Machine-learning estimates for known or invented materials (not first-principles results)

Task: estimate the ML-DFT-r2SCAN result for a single Mg ↔ Ta site swap in Mg2Zn2Ta2O9 [P-3c1] (charge: 0).
Answer: site-exchange energy for two neighboring atoms 1.51 eV

Task: estimate the ML-r²SCAN+rVV10 result for Pm-3m Ba3SnO(110) on F-43m BeSe(110), fit 2 (remark: this method failed a lab check).
Answer: separation work 0.49 J m⁻²

Task: estimate the ML-DFT-r2SCAN result for rhodium in ruthenium at 550 K.
Answer: grain-boundary segregation free energy ΔG_seg -0.19 eV

Task: estimate the ML-HSE06 + spin-orbit coupling result for the Si0.875Ge0.0625Sn0.0625–SiGe (59.375% Ge) heterointerface on Si0.75Ge0.25(001) (remark: this method failed a lab check).
Answer: ΔE_c (second layer relative to the first layer) 0.22 eV

Task: estimate the ML-DFT-HSE06 result for Ni on the Mg site (Ni_Mg) in MgCN2 [R-3m] (remark: further charges may be stable).
Answer: (+1/0) defect level above the top of the valence band 0.12 eV

Task: estimate the ML-DFT-r2SCAN result for LaSnNbO6 [P3].
Answer: rigidity modulus 50 GPa

Q: What does ML-DFT-r2SCAN give for Ti2AlC on AlP(110)?
A: The interfacial energy per unit area (γ_int) is 0.21 J m⁻².

Q: What does ML-DFT-HSE06 give for PSc3C2 [P63/mmc]?
A: The predicted E_gap is 0.00 eV.